{"formula": "Cs2Li2Ag2AsP", "sg": "#8", "xc": "ML-r2SCAN shifted to the HSE06 gap", "RI (long-wavelength limit)": 2.7}
{"formula": "BaCuOS", "sg": "P4/nmm", "xc": "ML-r²SCAN", "λ × ρ0 [×10⁻¹⁶ Ω m²]": 33}
{"formula": "TiMn3Zn2Pd2", "sg": "#59", "xc": "ML-r²SCAN", "650 nm reflectance [%]": 56}
{"formula": "CaCu2Al3", "sg": "#63", "xc": "ML-r²SCAN", "volume dependence of the magnetic moment, ∂ln m/∂ln V": 0.3}
{"formula": "Ga2In8Al", "sg": "#123", "xc": "ML-r²SCAN", "real part of the dielectric constant at a wavelength of 633 nm": -43}
{"formula": "La4N2O3", "sg": "Pnnm", "case": "at 300 K", "xc": "ML-r²SCAN", "median lifetime of the phonons responsible for heat conduction [ps]": 8}
{"formula": "calcium imide (CaNH)", "sg": "#129", "xc": "ML-r2SCAN+rVV10", "effective mass of conduction electrons within the a–b plane [mₑ]": 0.6}
{"formula": "Hf2Mn2SnGeRh14", "sg": "#10", "xc": "ML-r²SCAN", "atomisation energy per atom [eV per atom]": 5.6}
{"formula": "Tb2Be2GeO7", "sg": "#113", "case": "temperature: 300 K", "xc": "ML-r²SCAN", "percentage share of four-phonon interactions in the scattering of heat-conducting phonons": 5.5}
{"formula": "Sr3Mg4Ti3Ga8Cu4", "sg": "R-3m", "xc": "ML-r²SCAN", "visible transmittance T_vis at a film thickness of 10 nm [%]": 22}
{"formula": "Sr4Fe2Bi5", "sg": "#10", "xc": "ML-r²SCAN", "imaginary dielectric function ε2 (interband only) at 2 eV": 13}
{"formula": "La4Fe7Pd7Au3", "sg": "Pm", "xc": "ML-r²SCAN", "Pugh's ratio B/G": 3.4}